formula  space group  theory  imaginary part of the interband dielectric function at 1.5 eV
trigonal SnRuGe4  P-3m1  ML-r2SCAN  24
trigonal SrLa3Mg6  P321  ML-r2SCAN  26
tetragonal TiCu5Zn4  P4/mmm  ML-r2SCAN  10
monoclinic La6CoPd2Pt  P21/c  ML-r2SCAN  25
monoclinic Y3Ag2In4  C2/m  ML-r2SCAN  23
rhombohedral Ta2Dy3Zr2  R-3m  ML-r2SCAN  26
tetragonal AlNi4Sr6  I-42m  ML-r2SCAN  17
hexagonal Ba2Au2BiTi  P-6m2  ML-r2SCAN+rVV10  15
tetragonal La4Y4Ag3Au3  P4/mmm  ML-r2SCAN  20
rhombohedral Se3MgPt8  R3m  ML-r2SCAN  30
tetragonal La7Zr2ZnIr4  P4/mmm  ML-r2SCAN  26
orthorhombic Ba2AlNi2Au7  Cmcm  ML-r2SCAN  22